Ge₄NbN₇ (No. 216)
functional: ML-r2SCAN
estimated electronic band gap: 1.81 eV

chromium niobium selenide (CrNb₃Se₈) (No. 160), (011̄8) surface plane
functional: ML-r2SCAN
electron work function: 5.32 eV